# Predictions of a model fitted to DFT for known or invented materials (not first-principles results)

Calculations on Al2NbZr (Cmm2) with ML-r2SCAN yield a predicted E_gap of 0.00 eV.
With ML-r2SCAN+U, we obtain for ScW4O12 (C2/m) a predicted E_gap of 0.00 eV.